# Estimates from a network trained on simulations (not calculations)

P2O5 (space group P2_1/c) | ML-HSE06 | predicted bandgap energy 7.4 eV
Nb2V3As3O16 (space group Aea2) | ML-HSE06 | predicted bandgap energy 2.4 eV
NiIn5Nb6O24 (space group P-1) | ML-DD-r²SCANH with spin-orbit coupling | predicted bandgap energy 2.5 eV
CdSiN2 (space group Pna21) | ML-DD-RSH-CAM | predicted bandgap energy 3.5 eV
Cs2K2Ba5O7 (space group P-3m1) | ML-HSE06 | predicted bandgap energy 2.7 eV
Cu2BeSnSe4 (space group I-42m) | ML-HSE06 | predicted bandgap energy 0.7 eV
Sr2ZnBiAs (space group P2_1/m) | ML-GW (G0W0 from r²SCAN) | predicted bandgap energy 1.0 eV
Rb4Cd3F10 (space group I4/mmm) | ML-HSE06 | predicted bandgap energy 5.6 eV
La4BiAsS2 (space group P2/m) | ML-HSE06 | predicted bandgap energy 0.0 eV
Rb2LiMoCl6 (space group Fm-3m) | ML-HSE06 | predicted bandgap energy 3.4 eV
Cd2NiTeO6 (space group P21/c) | ML-HSE06 | predicted bandgap energy 2.7 eV
TiIn2SnO6 (space group P1) | ML-HSE06 | predicted bandgap energy 2.2 eV
CaCdSi (space group F-43m) | ML-HSE06 | predicted bandgap energy 0.6 eV
AlSb2Se2BrCl4 (space group C2/c) | ML-HSE06 | predicted bandgap energy 1.9 eV
Ga5Ge5O5I2BrCl2 (space group Pmn21) | ML-HSE06+D3 | predicted bandgap energy 1.9 eV
PbB2As4O11 (space group C2) | ML-HSE06 | predicted bandgap energy 5.1 eV
AcOBr (space group P4/nmm) | ML-GW (G0W0 from r²SCAN) | predicted bandgap energy 6.3 eV
KSmP2Se6 (space group P21) | ML-HSE06 (remark: 4f levels left out) | predicted bandgap energy 2.7 eV
Cs5InTe3 (space group P1) | ML-HSE06 | predicted bandgap energy 2.0 eV
Ba5Sn2N7 (space group P-1) | ML-HSE06 | predicted bandgap energy 1.2 eV
CsMn2TlSn2 (space group P4mm) | ML-HSE06 | predicted bandgap energy 0.0 eV
ordered Ca3ScTe1.5Se1.5P (space group Pbcm) | ML-HSE06 | predicted bandgap energy 1.3 eV
PbSm2ZrO7 (space group P-4m2) | ML-GW (G0W0 from r²SCAN) (remark: 4f levels left out) | predicted bandgap energy 3.5 eV
KAcBe2H8 (space group R-3m) | ML-HSE06 | predicted bandgap energy 4.7 eV
HfSr2S5 (space group C2) | ML-HSE06 | predicted bandgap energy 2.2 eV
Ca3Mn2TiO9 (space group P-3m1) | ML-HSE06 | predicted bandgap energy 2.9 eV
Tl9Ag3Te7Pb4N3 (space group Cmmm) | ML-HSE06 | predicted bandgap energy 0.0 eV
ordered Zr2GeAs0.5P0.5 (space group I4_1/amd) | ML-HSE06 | predicted bandgap energy 0.0 eV
CoTi3Cu3GeO12 (space group P6_3mc) | ML-HSE06 | predicted bandgap energy 2.2 eV
Cd6InBi (space group P4/mmm) | ML-HSE06 | predicted bandgap energy 0.0 eV
Na2TiN2 (space group P2_12_12_1) | ML-HSE06 | predicted bandgap energy 3.0 eV
ordered MnAl1.5Ga2.5Se7 (space group P2_1) | ML-HSE06 | predicted bandgap energy 2.7 eV